At the ML-r2SCAN+rVV10 level, monolayer SnO on AuAl2(111) shows an unrelaxed interfacial cleavage energy of 0.8 J/m2. According to ML-r2SCAN+D3, amorphous Ge13Se87 (remark: a learned potential made the glass) has an energy of formation of 0.0 eV/atom. According to ML-DFT (r2SCAN), a crystalline Nb$_{3}$Ti/HfO$_{2}$ stack, with 4.5 interfacial O atoms per nm² (remark: a learned potential made the glass; this method failed a lab check) has an effective metal work function of 3.8 eV. At the ML-r2SCAN with HSE06's shift level, amorphous Si56La29Ti8Ca7 oxide (remark: a learned potential made the glass; this method failed a lab check) shows a predicted Tauc band gap of 4.8 eV. At the ML-DFT (r2SCAN) level, V$_\text{Th}^{0}$ in Ca$_{2}$ThO$_{4}$ (Pnma) (under thorium-rich conditions) shows an E$_{form}$ of 15.1 eV. At the ML-DFT (r2SCAN) level, a-SiBMgON (34.4 at.% Si, 2.3 at.% B, 1.5 at.% Mg, 37.7 at.% O and 24.1 at.% N) (remark: a learned potential made the glass) shows a DC dielectric constant of 5.7. At the ML-r2SCAN+U+rVV10 level, CuAu$_{2}$F$_{8}$ (P-1) shows a hole effective mass m$_{h}$* of 9 m_0. According to an ML model of a learned potential, amorphous Si88Y12 oxynitride with 9% N has a specific mass of 2.6 g/cm³. According to ML-DFT (r2SCAN), Sr$_{3}$Zr$_{2}$TaNO$_{8}$ (P2$_{1}$/c) has a static dielectric constant ε$_{0}$ of 51. According to ML-DFT (r2SCAN), CsTaWO$_{6}$ (Ima2) has a m$_{e}$* of 2.2 m_0. At the ML-r2SCAN+rVV10 level, ML HfS$_{2}$ contacted by Co(0001) shows an unrelaxed interfacial cleavage energy of 1.2 J/m2. At the ML model of the study of adsorption in HSE06+D4 (starting from r2SCAN's structures) level, the InSi$_{4}$Te$_{4}$Os$_{2}$Au(30-1) surface (Pm) shows an adsorption energy ΔE_O calculated with HSE06+D4 of -0.5 eV. At the ML-r2SCAN+rVV10 level, CsMo$_{3}$Te$_{4}$ (Amm2) shows a predicted bandgap energy of 0.0 eV. According to ML-DFT (r2SCAN), Fe-Co-P metallic glass (40 at.% Co and 17 at.% P, balance Fe) (remark: a learned potential made the glass) has a gravimetric density of 7.7 g/cm³. According to an ML model of a dielectric-dependent hybrid+SOC, the interface of Ba$_{0.5}$Pb$_{0.5}$Zr$_{0.25}$Hf$_{0.75}$O$_{3}$ with SrZr$_{0.5}$Ti$_{0.5}$O$_{3}$ on a (001) BiYO$_{3}$ substrate (remark: this method failed a lab check) has a VBM of the first layer relative to the second layer of 0.5 eV. At the ML-DFT (r2SCAN) level, amorphous magnesium silicon yttrium oxide (Mg$_{0.54}$Si$_{0.41}$Y$_{0.05}$O$_{1.435}$) (remark: a learned potential made the glass) shows a predicted E$_{g}$ including tail states of 4.3 eV. At the ML-r2SCAN+rVV10 level, tetragonal AgAuF$_{4}$(100) on cubic GaAs(110) (remark: this method failed a lab check) shows an ideal work of separation of 1.4 J/m2. At the ML-DFT (r2SCAN) level, a dilute Si solute in fcc Cu shows an E$_{sol}$ relative to the pure solute element of -0.2 eV. According to ML-r2SCAN+rVV10 with HSE06 band edges, a hexagonal AuSn(10-11) contact to chalcopyrite AgGaTe$_{2}$(110) (remark: this method failed a lab check) has an electron injection barrier of 0.6 eV. At the ML-r2SCANh level, ordered MnSr$_{0.875}$Ca$_{0.125}$Ti$_{2}$O$_{6}$ (I4mm) shows a predicted bandgap energy of 2.1 eV. According to ML-DFT (r2SCAN), LaRh$_{4}$F$_{15}$ (Cm) (remark: without LO-TO splitting) has a highest phonon wavenumber at q = 0 (without LO–TO splitting) of 613 cm-1. According to ML-DFT (r2SCAN), the FeZn$_{2}$Rh$_{2}$(511) surface (Cmmm) has a workfunction of 4.7 eV. At the ML-hybrid DFT (HSE06) level, the CoSbTe(201) surface (P2$_{1}$3) (from the bulk band edges) shows an ionisation energy of 5.1 eV. According to ML-RPBE, the La$_{5}$Mg$_{5}$Zn$_{6}$Ga$_{4}$Si$_{10}$(110) surface (Cmmm) has an energy of sulfur adsorption with the revised Perdew–Burke–Ernzerhof (RPBE) functional of -1.7 eV.